amorphous SiO2/HfO2 with a mixed-oxide dipole layer (75% Ti, 25% Al) was studied in ML-r²SCAN (remark: a learned potential made the glass; this method failed a lab check; the HfO2 is largely crystalline), where its threshold shift equals 0.01 V.
Within ML-GGA-PBEsol, CaFeTi2N4 in Cmcm is found to have a formation energy of -1.3 eV per atom.
magnesium arsenide in Pnma (temperature: 300) was studied in ML-r²SCAN, where its mean lattice thermal conductivity with one isotope of each element at 300 K by the Boltzmann equation in r2SCAN equals 1.9 W/(m K).
Within ML-r²SCAN, glassy Sn0.51Ga0.31Zn0.18O1.66 (remark: a learned potential made the glass) is found to have a static dielectric constant of 14.
Within ML-DD-RSH-CAM with spin-orbit coupling, Ti2Hg2S3O3 in Fmm2 is found to have an estimated band gap of 1.8 eV.
Within ML-HSE06 + SOC, GaSb/Al0.9375Ga0.0625Sb on AlAs0.25Sb0.75(001) (remark: this method failed a lab check) is found to have a hole barrier from the first layer into the second of 0.4 eV.
silicon diphosphide in Pa-3 was studied in ML-r²SCAN, where its resistivity at 300 K equals 21 μΩ cm.
C12H10CoN8 in P-1 was studied in ML-HSE06, where its estimated band gap equals 3.5 eV.
Within ML-r2SCAN+rVV10, the (20-1) surface of InGa3S4 in P21/m is found to have an ionization potential of 5.9 eV.
Within ML-r2SCAN+rVV10, the (223) surface of Ti4GaSi7 in P-1 is found to have a work function of 4.5 eV.
Within ML-HSE06, Te vacancy in La2Ag2O2TeS in P4mm (remark: further charges may be stable) is found to have a transition level above valence band (+1/0) of 0.6 eV.
The (110) face of ZnZrN2 in I-42d was studied in ML-GGA-PBEsol, where its ionization potential equals 4.2 eV.
glassy Al0.55Si0.4Sc0.05O1.7 was studied in ML-r²SCAN (remark: a learned potential made the glass), where its formation energy equals -3.1 eV/atom.
A gadolinium atom occupying a nickel lattice site in SrNiTeO6 in P312 was studied in ML-r2SCAN+rVV10 with HSE06 band edges (remark: further charges may be stable; 4f levels left out), where its transition level above valence band (0/-1) equals 1.7 eV.
LaAlO3/LaGaO3, coherently strained to (001)-oriented KSbO3 was studied in an ML model of a dielectric-dependent hybrid + SOC (remark: this method failed a lab check), where its electron barrier from the first layer into the second equals 0.1 eV.
Within ML-r²SCAN, an Ag3Lu gate electrode on a-ZrO2 (remark: a learned potential made the glass) is found to have a unrelaxed work of separation of 2.3 J/m².
Within ML-r2SCAN+rVV10, glassy Y0.59La0.34B0.07O1.5 (remark: a learned potential made the glass) is found to have a formation energy of -3.7 eV/atom.
The (001) face of Ba8MgZn2 in C2/m was studied in ML-r²SCAN, where its work function equals 2.4 eV.
The (010) face of Ca2MgBi2 in Cmc2_1 was studied in ML-r²SCAN, where its ionization potential equals 3.5 eV.
Within ML-r2SCAN+rVV10 with HSE06 band edges, Fm-3m SrO(100) on P63/mmc WSe2(0001) is found to have a valence offset (film less substrate) of -0.1 eV.
Within ML-r2SCAN+rVV10, Sr2CaBi2Cu2O8 in I4/mmm is found to have an estimated band gap of 0.0 eV.
Nd3Y4Pt3 in P63mc was studied in ML-r²SCAN, where its formation energy equals -0.9 eV per atom.
The (011) face of KCuPtSe3 in Cmcm was studied in ML-r²SCAN, where its surface energy equals 0.3 J/m².
Within ML-r2SCAN+U, VTaIO6 in P312 is found to have a hole mass of 5 m_e.